HfRh3 on InAs(110) was studied in ML-r²SCAN with HSE06 band edges (remark: this method failed a lab check), where its Schottky barrier to the valence band equals 0.63 eV.
Ti2In5 on GaN(0001) was studied in ML-r²SCAN with HSE06 band edges (remark: this method failed a lab check), where its Schottky barrier to the valence band equals 2.55 eV.
Within ML-r²SCAN with HSE06 band edges, a VIr₃/AlP(110) stack (remark: this method failed a lab check) is found to have a Schottky barrier to the valence band of 1.53 eV.
Within ML-r²SCAN with HSE06 band edges, a MgLa/AlGaN₂(0001) stack (remark: this method failed a lab check) is found to have a Schottky barrier to the valence band of 3.21 eV.
Within ML-r²SCAN with HSE06 band edges, a LaPb₃/c-BN(001) stack (remark: this method failed a lab check) is found to have a Schottky barrier to the valence band of 2.48 eV.
ZrRh3 on diamond(001) was studied in ML-r²SCAN with HSE06 band edges (remark: this method failed a lab check), where its Schottky barrier to the valence band equals 1.10 eV.
Within ML-r²SCAN with HSE06 band edges, a Sc₅Pb₃/GaSb(001) stack (remark: this method failed a lab check) is found to have a Schottky barrier to the valence band of 0.39 eV.
Within ML-r²SCAN with HSE06 band edges, a Lu/diamond(110) stack (remark: this method failed a lab check) is found to have a Schottky barrier to the valence band of 0.92 eV.
a Mo₂C/diamond(110) stack was studied in ML-r²SCAN with HSE06 band edges (remark: this method failed a lab check), where its Schottky barrier to the valence band equals 1.03 eV.
Within ML-r²SCAN with HSE06 band edges, RhSn2 on diamond(001) (remark: this method failed a lab check) is found to have a Schottky barrier to the valence band of 0.85 eV.
Within ML-r²SCAN with HSE06 band edges, Zr3Ga2 on AlN(0001) (remark: this method failed a lab check) is found to have a Schottky barrier to the valence band of 3.31 eV.
Within ML-r²SCAN with HSE06 band edges, ZrAl3 on β-Ga2O3(-201) (remark: this method failed a lab check) is found to have a Schottky barrier to the valence band of 4.60 eV.
AuCu3 on 6H-SiC(000-1) was studied in ML-r²SCAN with HSE06 band edges (remark: this method failed a lab check), where its Schottky barrier to the valence band equals 1.70 eV.
Within ML-r²SCAN with HSE06 band edges, a PdTe₂/O-terminated diamond(111) stack (remark: this method failed a lab check) is found to have a Schottky barrier to the valence band of 1.38 eV.
Within ML-r²SCAN with HSE06 band edges, a Rh₂Si/AlN(0001̄) stack (remark: this method failed a lab check) is found to have a Schottky barrier to the valence band of 3.03 eV.
a NiAs/diamond(111) stack was studied in ML-r²SCAN with HSE06 band edges (remark: this method failed a lab check), where its Schottky barrier to the valence band equals 1.08 eV.
Within ML-r²SCAN with HSE06 band edges, a Ca₅Ag₃/AlGaN₂(0001) stack (remark: this method failed a lab check) is found to have a Schottky barrier to the valence band of 2.91 eV.
a HfNi₂Si₂/Si(110) stack was studied in ML-r²SCAN with HSE06 band edges (remark: this method failed a lab check), where its Schottky barrier to the valence band equals 0.61 eV.
a TiCu₂Al/Si(110) stack, with W segregation was studied in ML-r²SCAN with HSE06 band edges (remark: this method failed a lab check), where its Schottky barrier to the valence band equals 0.75 eV.
Within ML-r²SCAN with HSE06 band edges, a Zr₂Pd/O-terminated diamond(001) stack (remark: this method failed a lab check) is found to have a Schottky barrier to the valence band of 2.03 eV.
a Nb₃Te/Si(111) stack, with F segregation was studied in ML-r²SCAN with HSE06 band edges (remark: this method failed a lab check), where its Schottky barrier to the valence band equals 0.70 eV.
Within ML-r²SCAN with HSE06 band edges, Ti2N on diamond(110) (remark: this method failed a lab check) is found to have a Schottky barrier to the valence band of 0.97 eV.
an YPt₃/InGaP₂(110) stack was studied in ML-r²SCAN with HSE06 band edges (remark: this method failed a lab check), where its Schottky barrier to the valence band equals 0.85 eV.
LaS on 4H-SiC(0001) was studied in ML-r²SCAN with HSE06 band edges (remark: this method failed a lab check), where its Schottky barrier to the valence band equals 2.12 eV.
Ti3Pd5 on AlGaN2(0001) was studied in ML-r²SCAN with HSE06 band edges (remark: this method failed a lab check), where its Schottky barrier to the valence band equals 2.88 eV.
LaPt5 on AlGaN2(000-1) was studied in ML-r²SCAN with HSE06 band edges (remark: this method failed a lab check), where its Schottky barrier to the valence band equals 1.29 eV.
Within ML-r²SCAN with HSE06 band edges, a SrSi/ZnO(101̄0) stack (remark: this method failed a lab check) is found to have a Schottky barrier to the valence band of 2.86 eV.
an YZn/ZnS(110) stack was studied in ML-r²SCAN with HSE06 band edges (remark: this method failed a lab check), where its Schottky barrier to the valence band equals 2.46 eV.
Within ML-r²SCAN with HSE06 band edges, a PtZn/GaN(101̄0) stack (remark: this method failed a lab check) is found to have a Schottky barrier to the valence band of 1.80 eV.
Within ML-r²SCAN with HSE06 band edges, a TiGa₃/AlN(101̄0) stack (remark: this method failed a lab check) is found to have a Schottky barrier to the valence band of 3.31 eV.
Within ML-r²SCAN with HSE06 band edges, an ErS/AlGaN₂(0001̄) stack (remark: this method failed a lab check; 4f levels left out) is found to have a Schottky barrier to the valence band of 2.65 eV.
Zr6FeAl2 on Si(001) was studied in ML-r²SCAN with HSE06 band edges (remark: this method failed a lab check), where its Schottky barrier to the valence band equals 0.88 eV.